# Learned estimates of DFT results for known or invented materials (not simulated directly)

Se36H38N4S2 [C2]
functional: ML-HSE06 hybrid DFT
predicted smallest direct gap: 1.90 eV

PdHg2SiSe4 [Ibam]
functional: ML-HSE06 hybrid DFT
predicted smallest direct gap: 1.39 eV

Cs(HNO3)3(NO3) [R3]
functional: ML-HSE06 hybrid DFT
predicted smallest direct gap: 5.30 eV

NaBaGd2Lu3O5F6 [Cm]
functional: ML-HSE06 hybrid DFT
predicted smallest direct gap: 1.73 eV